| Formula | Symmetry | Method | Shear modulus [GPa] |
|---|---|---|---|
| InZr2Te4 | C2/m | ML-r2SCAN+rVV10 | 17.9 |
| AsGeF7 | P21, no. 4 | ML-r²SCAN | 11.2 |
| Pd3Mn7 | C2/m | ML-r²SCAN | 57 |
| Ba3ScSb2O9 | P-3m1, no. 164 | ML-GGA-PBEsol | 93 |
| LaRhAlSi2 | I-4m2, no. 119 | ML-r²SCAN | 69 |
| BiCrSb14Te24 | Cm, no. 8 | ML-r2SCAN+rVV10 | 18.0 |
| K2P3 | Fmmm, no. 69 | ML-r2SCAN+rVV10 | 11.3 |
| CdSnSbNb | R3m, no. 160 | ML-r2SCAN+rVV10 | 25.5 |